Machine-learning estimates for real and hypothetical materials:

## ZnF2 [P3121]
ML-DFT-r2SCAN results
optical refractive index: 1.484

## Mn6Ga15Ni2Pt [I4/mmm]
ML-DFT-r2SCAN results
g(E_F): 0.356 per eV per atom

## MnCl2 [P-3m1]
ML-r2SCAN+U+rVV10 shifted to the HSE06 gap results
real refractive index (589 nm): 1.86

## GaMnBiO6 [P4_2nm]
ML-r2SCAN+U results
hole density-of-states effective mass: 3.26 m_e

## Sr9In9Co6PtRh2 [P-62m]
ML-DFT-r2SCAN results
C12: 35 GPa

## YZr5ScNb5N8 [R3m]
ML-DFT-r2SCAN results
magnetic moment per atom: 0.000 μ_B/atom

## Sc3TiP4 [Cmmm]
ML-DFT-r2SCAN results
solar absorptance of an opaque sample: 56.4 %

## CuMoAsO6 [P-31c]
ML-DFT-r2SCAN results
bandgap calculated with spin–orbit coupling (SOC): 0.03 eV